{"formula": "BaCa2Cu2B2Te7", "sg": "C2/c", "case": "evaluated at temperature T = 300 K", "xc": "ML-r2SCAN+rVV10", "isotope-pure lattice thermal conductivity (LTC) [W m-1 K-1]": 0.49}
{"formula": "(100)-oriented V3MoMn2 surface", "sg": "P4/mmm", "xc": "ML-RPBE", "energy of adsorption of OH (GGA-RPBE) [eV]": -1.58}
{"formula": "SrNi3P3Pt", "sg": "P1", "xc": "ML-r²SCAN", "room-temperature resistivity [μΩ-cm]": 63}
{"formula": "Nb0.49Al0.44Si0.07O2.025 glass", "xc": "ML-r2SCAN with HSE06's shift", "remark": "a learned potential made the glass; this method failed a lab check", "estimated Tauc bandgap E_g [eV]": 4.38}